compound; functional; remark; work of separation [J m⁻²]
Na (110) deposited on Al-terminated Nb₂AlC (0001); ML-r²SCAN+rVV10; this method failed a lab check; 1.17
Bi (0001) deposited on V₂O₅ (001); ML-r²SCAN+rVV10; this method failed a lab check; 0.49